Ca3BSbN2 (P212121), (101) surface by ML-r2SCAN+rVV10 → IP 3.26 eV